Estimated by a model fitted to DFT

According to ML-predicted r²SCAN+rVV10, tetragonal Ni3P(101) on a B2 TbZn(111) substrate has an ideal work of separation of 3.46 J/m2. According to ML-predicted r²SCAN+rVV10, P4/mmm MnIr(112) on Pm-3m YZn(100) has an ideal work of separation of 3.82 J/m2. According to ML-predicted r²SCAN+rVV10, Ca(001) on Li2O(111) (antifluorite structure) (remark: this method failed a lab check: a work of adhesion's change between two substrates) has an ideal work of separation of 0.42 J/m2. At the ML-predicted r²SCAN+rVV10 level, face-centered cubic Pb(100) on a hexagonal WN(0001) substrate shows an ideal work of separation of 2.76 J/m2. According to ML-predicted r²SCAN+rVV10, A15 Nb3Te(111) on a cubic YH2(111) substrate has an ideal work of separation of 2.06 J/m2. According to ML-predicted r²SCAN+rVV10, Ce(001)/corundum-type Ga2O3(11−20) (remark: this method failed a lab check: a work of adhesion's change between two substrates) has an ideal work of separation of 3.04 J/m2. According to ML-predicted r²SCAN+rVV10, Li(110)/Nb2C(01−11) (remark: this method has passed no lab check, and failed one on pairs that react) has an ideal work of separation of 1.98 J/m2. According to ML-predicted r²SCAN+rVV10, hexagonal Cr2AlC(0001) on a cubic C(110) substrate (remark: this method failed a lab check: work of separation) has an ideal work of separation of 6.01 J/m2. According to ML-predicted r²SCAN+rVV10, tetragonal Sr2Nb5O9(001) on a tetragonal TaP(001) substrate has an ideal work of separation of 2.44 J/m2. According to ML-predicted r²SCAN+rVV10, WC-type ZrTe(10-10) on a cubic GaN(110) substrate (remark: this method failed a lab check: work of separation) has an ideal work of separation of 0.41 J/m2. According to ML-predicted r²SCAN+rVV10, P63/mmc Mg(0001) on Cmcm NiB(010) has an ideal work of separation of 2.51 J/m2. At the ML-predicted r²SCAN+rVV10 level, L12 ScRh3(100) on a tetragonal TiAlN2(001) [rock salt (100)] substrate shows an ideal work of separation of 3.75 J/m2.